# Values estimated by a neural network for materials that may not exist

1. Mn (space group I-43m), dilute Ta solute: ML-r2SCAN ΔH_sol (elemental solute reference) -0.2 eV
2. C (space group P63/mmc), dilute In solute: ML-r2SCAN+rVV10 ΔH_sol (elemental solute reference) 7.6 eV